These calculated values have been blurred a little, so none is exact.

The entry for a crystalline Ti3ZrN4 gate electrode on a-ZrO2, interfacial oxygen 4.5 nm⁻² (remark: a learned potential made the glass) records the approximate DFT-r2SCAN unrelaxed W_ad as 4.98 J/m².
What does approximate LDA (Quantum ESPRESSO, on a learned potential's structure, mesh ang: 32) give for the segregation energy normalised per defect of a Σ19(331) grain boundary in Cu with substitutional S at the tight site? -0.7 eV.
For reference, the approximate DFT-r2SCAN shift of the VBO and CBO (In0.5Ga0.5P − GaAs) for boron substituted for gallium or indium at the interface between In0.5Ga0.5P and the GaAs(001) substrate (areal density 0.78 × 10¹⁴ cm⁻²) is -0.01 eV.
The approximate HSE06 + spin-orbit coupling prediction for the conduction band lineup (Al0.125Ga0.875Sb measured from In0.75Ga0.25As0.75Sb0.25) of In0.75Ga0.25As0.75Sb0.25/Al0.125Ga0.875Sb on Al0.125Ga0.875Sb(110) is about 0.9 eV.
Using approximate DFT-r2SCAN, we find that the energy to transfer the dopant from the Si0.5Ge0.5 interior to the interface for Si0.5Ge0.5 on Ge(001) with a substitutional Zn impurity (Ge or Si site) at the interface (areal density 0.78 × 10¹⁴ cm⁻²) (remark: the alloy is an ordered stand-in) is -0.33 eV.
